Approximate values from a learned model for materials that may not exist (not calculations).

| compound | space group | method | remark | result |
|---|---|---|---|---|
| amorphous Sb33Si24Ge43 | - | ML-r²SCAN+D3 | a learned potential made the glass | form. energy -0.06 eV/atom |
| LiSi3BO8 | P-4 | ML-r²SCAN | without LO-TO splitting | highest phonon wavenumber at q = 0 (without LO–TO splitting) 1210 1/cm |
| MoS2 (0001) (P63/mmc)/Pt (110) (Fm-3m) | - | ML-r²SCAN+rVV10 | this method failed a lab check | work of separation (WoS) 1.52 J/m2 |
| RhW/a-ZrO2, with 2 interfacial O atoms per nm² | - | ML-r²SCAN | a learned potential made the glass; this method failed a lab check | effective work function (EWF) 4.37 eV |